Properties predicted by machine learning for materials that may not exist (not simulated directly)

We ran ML-DFT (r2SCAN) on ordered K<sub>0.5</sub>Li<sub>0.5</sub>TeO<sub>2</sub>F (P2<sub>1</sub>/c) and found that its static dielectric constant is 9. We ran ML-r2SCAN, quasi-harmonic to first order on IrNiSr<sub>4</sub> (Pmc2<sub>1</sub>) and found that its mean linear thermal expansion at 300 K by r2SCAN is 15 10⁻⁶/K. We ran ML-r2SCAN+rVV10 on glassy Hf–As–Sb–Se (8 at.% Hf, 18 at.% As, 47 at.% Sb and 27 at.% Se) (remark: a learned potential made the glass) and found that its formation energy is -0.2 eV/atom. When ilmenite-structured MgTiO<sub>3</sub>(0001) covered by Li(110) is calculated with ML-r2SCAN+rVV10 with HSE06 band edges, the electron barrier is 0.5 eV. When C incorporated on the As sublattice (C<sub>As</sub>) in As<sub>4</sub>Sr<sub>3</sub> (Fdd2) (growth conditions most conducive to defect formation) is calculated with ML-r2SCAN+rVV10 with HSE06 band edges (remark: further charges may be stable), the formation energy with Fermi level in mid gap is 3.3 eV. We ran ML-DFT (r2SCAN) on Li<sub>2</sub>Se<sub>4</sub>SiZn (Pc) and found that its electronic permittivity is 4.9. When Al incorporated on the Br sublattice (Al<sub>Br</sub>) in C<sub>8</sub>H<sub>10</sub>Br<sub>2</sub>Cl<sub>4</sub>N<sub>6</sub>O<sub>2</sub>Pd (P-1) is calculated with ML-r2SCAN with HSE06 band edges (remark: further charges may be stable), the transition level above valence band (0/-1) is 2.4 eV. We ran ML-DFT (r2SCAN) on O<sub>2</sub>Ti<sub>3</sub>(0001) surface (R-3c) and found that its surface energy is 2.0 J/m2. When the InP/Zn<sub>0.25</sub>Cd<sub>0.125</sub>Mg<sub>0.625</sub>Se heterojunction grown on In<sub>0.75</sub>Al<sub>0.25</sub>P(001) is calculated with ML-HSE06 + spin-orbit coupling (remark: this method failed a lab check), the hole barrier from the first layer into the second is 1.0 eV. We ran ML-r2SCAN+rVV10 on BaMg<sub>2</sub>Sb<sub>2</sub> (P-3m1) (remark: without LO-TO splitting) and found that its highest zone-center phonon frequency is 240 cm-1. When a neutral missing Rh atom (v<sub>Rh</sub>) in H<sub>6</sub>KNa<sub>2</sub>Rh (P-3m1) (rhodium-rich environment) is calculated with ML-DFT (r2SCAN), the formation energy is 3.2 eV. We ran ML-r2SCAN+rVV10 with HSE06 band edges on BaO-terminated cubic perovskite-structured BaZrO<sub>3</sub>(001) covered by Os(0001) and found that its electron barrier is 2.4 eV. When I<sub>3</sub>O<sub>9</sub>Y(10-10) surface (P6<sub>3</sub>) is calculated with ML-r2SCAN+rVV10, the ionization energy is 7.6 eV. When LaScO3/AgNbO3 on BiIn0.75Lu0.25O3(001) is calculated with an ML model of a dielectric-dependent hybrid + spin-orbit coupling (remark: this method failed a lab check), the electron barrier from the first layer into the second is -3.1 eV. We ran ML-DFT (r2SCAN) on the Si<sub>3</sub>Ni/a-Al<sub>2</sub>O<sub>3</sub> interface (remark: a learned potential made the glass; this method failed a lab check) and found that its effective work function is 4.0 eV. When AuGa<sub>5</sub>Nb<sub>3</sub>Zr<sub>4</sub> (R-3m) is calculated with ML-DFT (r2SCAN), the plasma frequency is 2.4 eV.